Estimates for ideal, clean interfaces

Q: What does ML-estimated r2SCAN+rVV10 give for a film of CaCu5-type YCo₅(0001) on hexagonal Sr(10-10)?
A: The work of separation is 2.49 J/m².

Q: What does ML-estimated r2SCAN+rVV10 give for a film of GdFeO3-type SrRuO₃(010) on orthorhombic Na₃AgO₂(001) (remark: this method failed a lab check: work of separation)?
A: The work of separation is 1.98 J/m².

Q: What does ML-estimated r2SCAN+rVV10 give for Y(0001) on TaN(10−10) (tungsten carbide structure) (remark: this method has passed no lab check, and failed one on pairs that react)?
A: The work of separation is 3.18 J/m².

Task: estimate the ML-estimated r2SCAN+rVV10 result for a film of rhombohedral KLaS₂(0001) on t-HfO₂(101).
Answer: work of separation 0.36 J/m²

Q: What does ML-estimated r2SCAN+rVV10 give for a film of tetragonal VNi₃(101) on tetragonal InGaP₂(001) [zincblende (100)] (remark: this method failed a lab check: work of separation)?
A: The work of separation is 3.8 J/m².

Q: What does ML-estimated r2SCAN+rVV10 give for a film of cubic Laves phase MgCu₂(110) on trigonal Sm₂O₂S(0001) (remark: this method failed a lab check: work of separation)?
A: The work of separation is 1.28 J/m².

Task: estimate the ML-estimated r2SCAN+rVV10 result for R-3c LaCuO3(11-20) on P4/mmm CuAu(110).
Answer: work of separation 1.74 J/m²

Task: estimate the ML-estimated r2SCAN+rVV10 result for a film of cubic Ir(111) on cubic Mg₂Sn(111) (remark: this method failed a lab check: work of separation).
Answer: work of separation 2.74 J/m²

Task: estimate the ML-estimated r2SCAN+rVV10 result for Fm-3m Th(100) on Fm-3m Rh2P(100).
Answer: work of separation 4.64 J/m²

Task: estimate the ML-estimated r2SCAN+rVV10 result for Fd-3m LaNi2(110) on Pm-3m HoHg(110).
Answer: work of separation 2.58 J/m²

Q: What does ML-estimated r2SCAN+rVV10 give for a film of B1 ThSe(100) on rhombohedral RbHoS₂(0001) (remark: this method failed a lab check: work of separation)?
A: The work of separation is 0.15 J/m².

Task: estimate the ML-estimated r2SCAN+rVV10 result for a film of hexagonal Ti(10-11) on orthorhombic SiS₂(100) (remark: this method failed a lab check: work of separation).
Answer: work of separation 2.23 J/m²

Q: What does ML-estimated r2SCAN+rVV10 give for TiAl(101) bonded to MgWO₄(−111) (wolframite type) (remark: this method failed a lab check: a work of adhesion's change between two substrates)?
A: The work of separation is 1.61 J/m².

Task: estimate the ML-estimated r2SCAN+rVV10 result for a film of tetragonal TiAl(110) on tetragonal MoB(001).
Answer: work of separation 4.14 J/m²

Task: estimate the ML-estimated r2SCAN+rVV10 result for a film of face-centered cubic Al(100) on orthorhombic Rb₂PtS₂(011) (remark: this method failed a lab check: work of separation).
Answer: work of separation 0.38 J/m²

Task: estimate the ML-estimated r2SCAN+rVV10 result for Pnma CaTiO3(001) on P-4m2 Ga2AsP(112) [zincblende (110)].
Answer: work of separation 1.28 J/m²

Task: estimate the ML-estimated r2SCAN+rVV10 result for a film of tetragonal MoSi₂(001) on tetragonal FePd(001).
Answer: work of separation 4.26 J/m²

Q: What does ML-estimated r2SCAN+rVV10 give for a film of cubic GaAs(100) on tetragonal AgAlS₂(101)?
A: The work of separation is 0.97 J/m².

Task: estimate the ML-estimated r2SCAN+rVV10 result for a film of D0a Cu₃Al(001) on hexagonal YSi₂(10-11).
Answer: work of separation 2.26 J/m²

Task: estimate the ML-estimated r2SCAN+rVV10 result for a film of tetragonal V₃B₂(201) on orthorhombic LaYO₃(100) (remark: this method failed a lab check: work of separation).
Answer: work of separation 2.36 J/m²

Q: What does ML-estimated r2SCAN+rVV10 give for a film of tetragonal Ti₅Se₄(100) on face-centered cubic Au(100)?
A: The work of separation is 1.29 J/m².

Task: estimate the ML-estimated r2SCAN+rVV10 result for a film of rhombohedral Bi(01-12) on cubic Rb₂Se(111) (remark: this method failed a lab check: work of separation).
Answer: work of separation 0.25 J/m²

Q: What does ML-estimated r2SCAN+rVV10 give for Zn(0001) on TaSi2(10−11) (C40 structure) (remark: this method has passed no lab check, and failed one on pairs that react)?
A: The work of separation is 2.13 J/m².

Task: estimate the ML-estimated r2SCAN+rVV10 result for P4mm BaTiO3(110) on I4/mmm Bi2O2Te(103).
Answer: work of separation 0.83 J/m²